Estimates for ideal, clean interfaces

Compound & Functional & Remark & Work of separation W_sep [J/m^2] \\
\hline
L12 NbRh3(111) grown on cubic AcH2(111) & ML-estimated r2SCAN+rVV10 & - & 2.73 \\
cubic Pd3Sn(111) grown on hexagonal Hf(0001) & ML-estimated r2SCAN+rVV10 & - & 4.14 \\
orthorhombic Zr2Se(100) grown on rhombohedral InSe(0001) & ML-estimated r2SCAN+rVV10 & this method failed a lab check: work of separation & 0.82 \\
tetragonal MoSi2(001) grown on tetragonal SnO2(100) & ML-estimated r2SCAN+rVV10 & this method failed a lab check: work of separation & 2.09 \\
hexagonal close-packed Os(10-11) grown on tetragonal Hf3Te2(001) & ML-estimated r2SCAN+rVV10 & - & 1.55 \\
Al(001) in contact with LaB6(111) & ML-estimated r2SCAN+rVV10 & this method has passed no lab check, and failed one on pairs that react & 1.43 \\
Cr(110) in contact with NiSi2(110) & ML-estimated r2SCAN+rVV10 & this method has passed no lab check, and failed one on pairs that react & 3.84 \\
rhombohedral Ga3PO7(11-20) grown on tetragonal Ca4As2O(001) & ML-estimated r2SCAN+rVV10 & - & 2.5 \\
orthorhombic FeAl6(001) grown on tetragonal Mo5Ge3(110) & ML-estimated r2SCAN+rVV10 & - & 3.32 \\
tetragonal Nb3B2(111) grown on tetragonal V3B2(100) & ML-estimated r2SCAN+rVV10 & - & 5.74 \\
hexagonal TiSe(10-10) grown on trigonal Pr2O3(0001) & ML-estimated r2SCAN+rVV10 & this method failed a lab check: work of separation & 0.88 \\
trigonal CaMg2As2(10-11) grown on hexagonal InN(11-20) & ML-estimated r2SCAN+rVV10 & - & 1.45 \\